Estimated by a model fitted to DFT

With ML-HSE, we obtain for substitutional Be on the W site next to substitutional Lu on the W site in tungstenite (WS$_{2}$) (P6$_{3}$/mmc, hexagonal) a binding energy (positive if they attract) (Be_W(-2) + Lu_W(-1) → Be_W–Lu_W(-3)) of -0.63 eV.
With estimated HSE, we obtain for substitutional Lu on the Zr site next to substitutional Nb on the Zr site in m-ZrO$_{2}$ a binding energy (positive if they attract) (between neutral defects) of 3.57 eV.
With ML-predicted r²SCAN, we obtain for Ta migration by the vacancy mechanism in Al2O3 (R-3c) (corundum, on Al's site, paired with a vacancy of Al, charge -1) a migration barrier of 2.75 eV.
Calculations on the Cu interstitial next to the Mn interstitial in ZnO with ML-HSE yield a binding energy (positive if they attract) (Cu_i(+1) + Mn_i(+1) → Cu_i–Mn_i(+2)) of -0.07 eV.
With surrogate HSE, we obtain for substitutional C on the O site next to the O self-interstitial in β-Ga$_{2}$O$_{3}$ a binding energy (positive if they attract) (C_O(0) + O_i(-2) → C_O–O_i(-2)) of 1.03 eV.
With estimated HSE, we obtain for Si on La's site next to interstitial N in rhombohedral LaAlO3 (R-3c) a binding energy (positive if they attract) (Fermi level at mid-gap) of 1.57 eV.
Calculations on antisite As on the Ga sublattice next to the Be interstitial in GaAs with ML-estimated HSE yield a binding energy (positive if they attract) (between neutral defects) of 1.14 eV.
Calculations on substitutional Hf on the In site next to substitutional S on the O site in bixbyite In$_{2}$O$_{3}$ with ML-estimated HSE (remark: shallow levels aren't counted) yield a transition level above valence band (+3/+1) of 1.25 eV.
With ML-predicted HSE, we obtain for P$_{\mathrm{i}}$ diffusion in 3C-SiC (singly negative) a migration barrier of 1.6 eV.
With surrogate HSE, we obtain for the vacancy next to the vanadium interstitial in Si a binding energy (positive if they attract) (Fermi level at the conduction band's bottom) of 2.85 eV.
Calculations on substitutional Ca on the Mo site next to the S self-interstitial in molybdenite (MoS$_{2}$) (P6$_{3}$/mmc, hexagonal) with surrogate HSE (remark: shallow levels aren't counted) yield a transition level above valence band (+2/+1) of 0.02 eV.
Calculations on the F interstitial next to the N self-interstitial in GaN with ML-estimated HSE yield a binding energy (positive if they attract) (F_i(-1) + N_i(-1) → F_i–N_i(-2)) of 0.16 eV.
With ML-estimated HSE, we obtain for substitutional Mo on the Be site next to an O vacancy in wurtzite BeO (P6$_{3}$mc, hexagonal) a binding energy (positive if they attract) (Mo_Be(-1) + v_O(0) → Mo_Be–v_O(-1)) of 3.82 eV.
Calculations on Lu on Hf's site next to Mn on Hf's site in HfO2 (Pca21) with ML-HSE yield a binding energy (positive if they attract) (Fermi level at the host's own trapped hole's level) of -0.19 eV.
Calculations on the Fe interstitial next to the N interstitial in zinc-blende Si$_{0.5}$Ge$_{0.5}$ (F-43m, cubic) (compositionally ordered alloy) with ML-predicted HSE (remark: shallow levels aren't counted) yield a transition level above valence band (+1/0) of 0.34 eV.
Calculations on substitutional Ag on the Sc site next to substitutional Zn on the Sc site in C-type Sc$_{2}$O$_{3}$ with ML-estimated HSE yield a binding energy (positive if they attract) (Ag_Sc(-2) + Zn_Sc(-1) → Ag_Sc–Zn_Sc(-3)) of -0.27 eV.
Calculations on substitutional Ga on the Ce site next to substitutional Sc on the Ce site in ceria (CeO$_{2}$) (Fm-3m, cubic) with ML-estimated HSE yield a binding energy (positive if they attract) (Ga_Ce(0) + Sc_Ce(+1) → Ga_Ce–Sc_Ce(+1)) of 0.96 eV.
Calculations on interstitial C next to interstitial N in alpha-quartz SiO2 (P3221) with ML-predicted HSE yield a binding energy (positive if they attract) (C_i(0) + N_i(0) → C_i–N_i(0)) of 3.47 eV.
Calculations on substitutional Zn on the Al site next to the Cl interstitial in AlAs with estimated HSE (remark: shallow levels aren't counted) yield a transition level below conduction band (0/-2) of 0.43 eV.
Calculations on Mg on B's site next to Mn on B's site in BN (F-43m) with ML-estimated HSE yield a binding energy (positive if they attract) (Mg_B(-1) + Mn_B(0) → Mg_B–Mn_B(-1)) of 0.43 eV.
Calculations on substitutional Mg on the Zn site next to the O self-interstitial in InGaZnO$_{4}$ (P2/m, monoclinic) (compositionally ordered alloy) with ML-estimated HSE yield a binding energy (positive if they attract) (Mg_Zn(0) + O_i(+1) + h⁺ → Mg_Zn–O_i(+2)) of 0.29 eV.
Calculations on substitutional Sn on the Ca site next to the Ca self-interstitial in cubic CaF$_{2}$ with ML-estimated HSE yield a binding energy (positive if they attract) (Sn_Ca(-2) + Ca_i(0) → Sn_Ca–Ca_i(-2)) of 2.62 eV.
With ML-predicted r²SCAN, we obtain for S migration by the interstitial mechanism in YOF (R-3m) (rhombohedral, charge -2) a migration barrier of 1.7 eV.
Calculations on substitutional P next to the Cr interstitial in Ge with ML-predicted HSE yield a binding energy (positive if they attract) (between neutral defects) of 0.27 eV.